Estimates from a network trained on simulations for known or invented materials (not first-principles results).

Calculations on Ca1 In4 O8 Ra1 (space group R3m) with ML-r2SCAN meta-GGA yield a C12 of 103 GPa.

With ML-r2SCAN meta-GGA, we obtain for Mg8Al (space group I4/mmm) a C33 of 64 GPa.

With ML-r2SCAN meta-GGA, we obtain for Ag1 C2 Rb1 (space group P4/mmm) (for T = 300 K) a κph of 5 W m⁻¹ K⁻¹.

Calculations on Ru4 Y1 Zr3 (space group R-3m) with ML-r2SCAN meta-GGA yield a vF,rms of 7.9 ×10⁵ m/s.

Calculations on PtO(AsO4) (space group C2/c) with ML-r2SCAN meta-GGA yield a plasma frequency along the direction where it is lowest of 0.6 eV.

Calculations on Ge6Sr2Sb (space group P-62m) with ML-r2SCAN meta-GGA yield a quasi-static Q_LSPR (−ε1/ε2) at 633 nm of 0.1.

With ML-r2SCAN meta-GGA, we obtain for Cs2 F6 Ho1 K1 (space group Fm-3m) an electron DOS effective mass of 0.5 m_0.

With ML-r2SCAN+rVV10, we obtain for Al2 As4 Cd1 Ge1 (space group I-42m) a predicted Eg^dir of 1.2 eV.

With ML-r2SCAN meta-GGA, we obtain for PdSb (space group P63/mmc) a real part of the dielectric function at 633 nm of -16.

Calculations on a neutral vacant Al site (Va_Al) in Al2 S5 Sn2 (space group Pna21) (Al-rich regime) with ML-r2SCAN+rVV10 yield a ΔEf without atomic relaxation of 7 eV.

With ML-r2SCAN+rVV10 with HSE06 band edges, we obtain for the rutile iridium oxide (100)/orthorhombic silver selenate (111) interface (remark: this method failed a lab check) a Schottky barrier Φp of 1.6 eV.

With ML-r2SCAN meta-GGA, we obtain for NASICON-type CaHf4(PO4)6 a frequency of the uppermost LO branch as q → 0 of 1260 cm^-1.